Machine-learning estimates for known or invented materials (not calculations).

When B$_{84}$W$_{16}$ glass (density 2.397 g/cm³) is calculated with ML-DFT-r2SCAN (remark: a learned potential made the glass), the total dielectric constant (electronic + ionic) is 18.